# ML estimates for possibly hypothetical materials (not simulated directly)

[ML-DFT-r2SCAN] Ca2La4Zn2Cr3CuSb8 (C2/c, #15): G = 33.5 GPa